Subject: Ce4Pt7As6 ML-estimated characteristic Debye temperature
Hi, the value is 209 K.
Worth remembering: Y0.09Lu0.91O0.7H1.6 has an ML-estimated fundamental gap of 2.06 eV.
Actually the ML-estimated band gap of Bi2Te2.6S0.4 is 0.28 eV.
Y0.4Nd1.6O3 displays an ML-estimated thermal conductivity of 3.1 W/(m K).
The ML-estimated band gap of Cs2Co3Ge2S8 (P-1) is 1.9 eV.
At room temperature the ML-estimated thermal conductivity of Nd0.82Y0.18 is approximately 4.85 W/mK.
- Gd5Rh2: ML-estimated enthalpy of formation ~ -0.55 eV/atom
The ML-estimated polycrystalline bulk modulus of Y3ZnF11 takes the value 119 GPa.
This thesis concerns RuAlTe, which has an ML-estimated lattice thermal conductivity of 0.96 W/mK.
Slide 4: BiLiO6Ti2 at a glance
ML-estimated static dielectric constant: 65
Na0.91Cu0.09In5S8 -> ML-estimated band gap: 2.24 eV
- CsPbI1.78Br1.22: ML-estimated band gap ~ 2.22 eV